## PdNiTi6 (F4132, No. 210)
ML-DFT (r2SCAN) results
plasma frequency: 1.79 eV

## interface of Si1−xGex (x = 0.8125) with Si1−xGex (x = 0.84375) (substrate: Si0.03125Ge0.96875(001))
ML-HSE06 + spin-orbit coupling results
remark: this method failed a lab check
electron barrier from the first layer into the second: 0.01 eV

## Ga12CrY4 (Im-3m, No. 229)
ML-DFT (r2SCAN) results
bulk modulus: 80 GPa

## TaZrTmO6 (P312, No. 149)
ML-hybrid DFT (HSE06) results
electronic permittivity: 4.09

## WInN3 (R3c, No. 161)
an ML model of an optimally tuned hybrid with spin-orbit coupling results
predicted band gap: 1.78 eV

## CrHfB4 (Pbam, No. 55), (1 7 0) face
ML-DFT (r2SCAN) results
work function: 4.45 eV

## amorphous La70Cu16Si14 oxide
ML-r²SCAN with HSE06's shift results
remark: a learned potential made the glass; this method failed a lab check
predicted Tauc gap: 4.41 eV

## amorphous Tm2Be2O5 on 4H-SiC
ML-r²SCAN with hybrid band edges results
remark: a learned potential made the glass; this method failed a lab check; 4f levels left out
electron barrier: 0.83 eV

## Ge3TiO8 (P21/c), (101) surface
ML-DFT (r2SCAN) results
surface energy: 1.13 J/m2

## Mn4ZnCo2Ge2Se12 (Pm)
ML-r²SCAN+rVV10 results
shear modulus: 21.5 GPa

## In2LiSbTe2 (I-4m2, No. 119), (1 1 4) face, from the bulk band edges
ML-DFT (r2SCAN) results
ionization energy: 5.13 eV

## InSI (indium thioiodide) (I41/a, No. 88), (1 0 0) face
ML-DFT (r2SCAN) results
ionization energy: 6.71 eV

## a-As–Te–Se (18 at.% As, 26 at.% Te and 56 at.% Se)
ML-r²SCAN+rVV10 results
remark: a learned potential made the glass
density: 4.80 g/cm³

## Tm3N (R-3c), (10-10) surface
ML-DFT (r2SCAN) results
surface energy: 1.28 J/m2

## SnHfZrC (P-3m1, No. 164), (0001) face
ML-DFT (r2SCAN) results
surface energy: 1.89 J/m2

## ZnCuF5 (C2/c, No. 15), pair of Cu_Zn and Zn_Cu antisite defects, charge: 0
ML-DFT (r2SCAN) results
energy to exchange two nearby atoms: 0.70 eV

## La3CsF10 (Fm-3m, No. 225)
ML-DFT (r2SCAN) results
static dielectric constant: 10.1

## a-As–Sb–Se–S (9 at.% As, 28 at.% Sb, 38 at.% Se and 25 at.% S)
ML-r²SCAN+D3 results
remark: a learned potential made the glass
formation energy: -0.14 eV/atom

## InLi5Ba4O8 (Pna21, No. 33)
ML-DFT (r2SCAN) results
hole mass: 6.2 m_e

## Cu3(BO3)2 (tricopper diborate) (P6/m, No. 175)
ML-r²SCAN+rVV10 results
hole mass: 5.4 m_e

## ScPd6Ag (Fm-3m)
ML-DFT (r2SCAN) results
formation energy: -0.43 eV/atom

## Zr6Fe16Si7 (Fm-3m), (210) surface
ML-DFT (r2SCAN) results
work function: 4.01 eV

## GaCa3As3 (Pnma, No. 62)
ML-G0W0 with spin-orbit coupling results
predicted band gap: 1.27 eV

## VPb2Se4 (P21/m, No. 11)
ML-r²SCAN+rVV10 results
formation energy: -0.69 eV/atom

## a-Si-Al-O-N (cation ratio Si:Al = 53:47, N/(N+O) = 0.49)
ML-r²SCAN+rVV10 results
remark: a learned potential made the glass
density: 2.96 g/cm³

## H in Mo at 900 K
ML-DFT (r2SCAN) results
free energy of segregation to grain boundaries: -0.79 eV

## Mn3Co4 (I4/mmm)
ML-DFT (r2SCAN) results
plasma frequency: 3.81 eV

## InPtLa (P213, No. 198)
ML-DFT (r2SCAN) results
predicted band gap: 0.00 eV

## SrCa2O3 (Immm, No. 71), (1 0 1) face, from the bulk band edges
ML-DFT (r2SCAN) results
ionization energy: 3.56 eV

## BiMnCuO6 (P42nm, No. 102)
ML-r²SCAN+U and HSE06 results
static dielectric constant: 23.0

## TaMn2Co4Os (P4/mmm), (101) surface
ML-BEEF-vdW, on RPBE's structures results
adsorption energy of O by BEEF-vdW: -1.41 eV

## layered perovskite neodymium dititanate, (0 0 1) face, from the bulk band edges
ML-hybrid DFT (HSE06) results
remark: 4f levels left out
ionization energy: 7.50 eV